{"compound": "Mo₂B (101)/Ba₂ZrS₄ (001) interface", "method": "ML-r²SCAN+rVV10 with HSE06 band edges", "remark": "this method failed a lab check", "Schottky barrier Φ_n [eV]": -0.82}
{"compound": "Zr₁₅GePt₂Se₄", "space_group": "P2₁/c, No. 14", "method": "ML-r²SCAN+rVV10", "shear modulus G [GPa]": 60}
{"compound": "1T-TaS₂/monolayer BiOI contact", "method": "ML-r²SCAN+rVV10", "unrelaxed W_sep [J/m2]": 0.25}
{"compound": "NaTbSi₂O₆", "space_group": "P-1, No. 2", "method": "ML-r²SCAN+rVV10", "hole effective mass [mₑ]": 5.6}
{"compound": "Nb₆O", "space_group": "Pmma, No. 51", "system": "(1 1 0) face", "method": "ML-r²SCAN", "surface energy σ [J/m2]": 2.35}
{"compound": "Sr (001)–Sr-terminated SrVO₃ (001) interface", "method": "ML-r²SCAN+rVV10", "remark": "this method failed a lab check", "work of separation W_sep [J/m2]": 1.10}
{"compound": "Tl₄Al₂GeTe₂S₅", "space_group": "P-1, No. 2", "method": "ML-r²SCAN", "shear modulus G [GPa]": 6.1}
{"compound": "Sr3RhPO7", "space_group": "Cmcm", "method": "ML-r²SCAN", "shear modulus G [GPa]": 65}
{"compound": "glassy 69SrO-31SiO₂ (mol%)", "method": "ML-r²SCAN", "remark": "a learned potential made the glass", "energy of formation [eV per atom]": -3.15}
{"compound": "glassy 51TeO₂-43GeO₂-6SnO₂ (mol%)", "method": "ML-r²SCAN+rVV10", "remark": "a learned potential made the glass", "mass density [g/cm³]": 5.05}
{"compound": "Ta₅Al₃", "space_group": "C2/m, No. 12", "method": "ML-r²SCAN", "estimated energy gap [eV]": 0.00}
{"compound": "Nowotny–Juza lithium zinc phosphide", "system": "(1 1 0) face", "method": "ML-RPBE", "ΔE_H (RPBE) [eV]": 0.57}